# Values estimated by a neural network for materials that may not exist (not simulated directly)

* NaNbO3 (sodium niobium oxide) (Fd-3m): ML-r2SCAN meta-GGA hole effective mass mp* 2.43 m_e
* RbBiAs2S6 (P21): ML-r²SCAN+rVV10 hole effective mass mp* 2.36 m_e